Machine-learning estimates, not calculations

{"formula": "cubic scandia", "case": "Ni dopant on a Sc site complexed with an Al dopant on a Sc site (NiSc–AlSc)", "xc": "estimated hybrid DFT (HSE06)", "E_bind (energy released on pairing) for Al_Sc^{+1} + Ni_Sc^{+1} → (Al_Sc-Ni_Sc)^{+2} [eV]": 0.46}
{"formula": "diamond (carbon)", "case": "C self-interstitial complexed with a substitutional O atom (C_i–O_C)", "xc": "ML-hybrid DFT (HSE06)", "E_bind (energy released on pairing) for neutral pair from neutral constituents [eV]": 5.34}
{"formula": "c-silicon", "case": "interstitial vanadium complexed with a substitutional Ag atom", "xc": "estimated hybrid DFT (HSE06)", "E_bind (energy released on pairing) for Fermi level at the conduction band minimum [eV]": 1.89}
{"formula": "cubic gallium(III) phosphide", "case": "interstitial K complexed with a Nb dopant on a Ga site (K_i–Nb_Ga)", "xc": "ML-estimated hybrid DFT (HSE06)", "E_bind (energy released on pairing) for neutral pair from neutral constituents [eV]": 0.78}